formula & symmetry & case & method & remark & result \\
\hline
non-crystalline In50Ge9Te9S32 & - & - & ML-r²SCAN with HSE06's shift & a learned potential made the glass; this method failed a lab check & estimated Tauc bandgap Eg 0.5 eV \\
Be(0001) on Al2SiO5(101) (andalusite structure) & - & - & ML-r²SCAN+rVV10 & this method failed a lab check & W_sep 0.7 J/m^2 \\
amorphous Sn53In38Zr9 oxide & - & - & ML-r²SCAN+rVV10 & a learned potential made the glass & elastic modulus 121 GPa \\
WO(SO4)2 & P21/c, monoclinic & - & ML-HSE06 & - & high-frequency relative permittivity 2.7 \\
P4/mmm MnIr(110) on Pmmn RuB2(001) & - & - & ML-r²SCAN+rVV10 & this method failed a lab check & W_sep 4.5 J/m^2 \\
Ag47SbS24(010) & Amm2, orthorhombic & - & ML-r2SCAN & - & VBM depth below vacuum 5.7 eV \\
TlSn2I5 & Cmcm & (110) surface & ML-r2SCAN & - & VBM depth below vacuum 5.8 eV \\
Hf2Pd3Cu3 & R32, rhombohedral & - & ML-r2SCAN & - & estimated bandgap energy 0.0 eV \\
samarium oxide(11-20) & R-3c, rhombohedral & - & ML-r2SCAN & - & surface energy σ 1.3 J/m^2 \\
C5H7N3S & P21/c & - & ML-r²SCAN+rVV10 & - & effective mass of a hole (m*h) 6 m0 \\
amorphous Zn0.6Si0.4O1.4 on SiGe & - & - & ML-r²SCAN with hybrid band edges & a learned potential made the glass; this method failed a lab check & conduction band offset (Zn0.6Si0.4O1.4 relative to SiGe) 1.0 eV \\
Th5C3N2 & R-3m, rhombohedral & - & ML-r2SCAN & - & resistivity ρ at 300 K 35 μΩ·cm \\
non-crystalline Y62Si6Sb8Se24 & - & - & ML-r²SCAN+rVV10 & a learned potential made the glass & formation energy relative to the pure elements -1.1 eV/atom \\
V2SiN & R3, rhombohedral & neutral point defect v_{Si}, Si-rich & ML-r2SCAN & - & defect formation energy 1.1 eV \\
BaCuO2Br & Cmcm, orthorhombic & at 300 K & ML-r2SCAN & - & isotopically pure κph 5 W/m·K \\
TaN(10-10) (P-62m) on orthorhombic FeP2(010), lattice match 2 & - & - & ML-r²SCAN+rVV10 & this method failed a lab check & W_sep 3.1 J/m^2 \\
Pr2O2(CO3) & Fmm2, orthorhombic & migration of the O interstitial, ion charge: 2, path: the easiest & ML-HSE06 on a learned potential's paths & - & activation barrier for hopping 0.6 eV \\
hafnium pyrophosphate(010) & P212121, orthorhombic & from the bulk band edges & ML-HSE06 & - & VBM depth below vacuum 11.1 eV \\
C12H12Cl6O4 & P-1, triclinic & - & ML-r²SCAN+rVV10 & - & bulk modulus 13 GPa \\
NiBi2 on Cd2SeTe(110) & - & - & ML-r2SCAN & - & specific interfacial energy 0.4 J/m^2 \\
IrSbSe & P213, cubic & point defect As_{Se} & ML-r²SCAN with HSE06 band edges & further charges may be stable & (0/-) defect level above the top of the valence band 0.0 eV \\
Si3Ge3As6Rh2 & P-1, triclinic & - & ML-r2SCAN & - & shear modulus μ 70 GPa \\
tetragonal ZrSe2(100) on hexagonal ZnO(11-20) & - & - & ML-r²SCAN+rVV10 & this method failed a lab check & W_sep 0.7 J/m^2 \\
PdPt6Cu5 & P2/m, monoclinic & - & ML-r2SCAN & - & shear modulus μ 67 GPa \\
Y0.5Bi0.5ScO3/LaAlO3 on PbTiO3(001) & - & - & an ML model of a dielectric-dependent hybrid + spin-orbit coupling & this method failed a lab check & VBM of Y0.5Bi0.5ScO3 relative to LaAlO3 0.9 eV \\
TaNiGa & P63/mmc, hexagonal & - & ML-r2SCAN & - & E_f -0.3 eV/atom \\
Sr2GaZrO6 & Fm-3m, cubic & - & ML-r2SCAN & - & estimated bandgap energy 0.0 eV \\
ZrSiSe/single-layer ZrNCl contact & - & - & ML-r²SCAN+rVV10 with HSE06 band edges & this method failed a lab check & n-type SBH 0.4 eV \\
non-crystalline Si24Sb8Se68 & - & - & an ML model of a learned potential & - & dens. 3.6 g/cm³ \\
La2(CN2)3 & R-3c, rhombohedral & point defect Te_{i}, in the growth that favours it most & ML-r²SCAN with HSE06 band edges & further charges may be stable & formation energy ΔEf with the Fermi level at the center of the bandgap 2.9 eV \\
non-crystalline (Al2O3)0.319(SiO2)0.458(MgO)0.153(La2O3)0.069 & - & - & ML-r²SCAN+rVV10 & a learned potential made the glass & dens. 3.3 g/cm³ \\
GaSb/In0.5Al0.5P on In0.875Al0.125As(001) & - & - & ML-HSE06 + spin-orbit coupling & this method failed a lab check & CBM of In0.5Al0.5P relative to GaSb -0.3 eV \\